| Formula | Space group | Theory | Result |
|---|---|---|---|
| CdCu6Ge3S11 | I213 | ML-DFT-HSE06 | electronic part of the relative permittivity (εel) 6.89 |
| Sc₄Al₉MoAs₃Pt₂₄ | P6̄ | ML-DFT-r2SCAN | ωp 2.26 eV |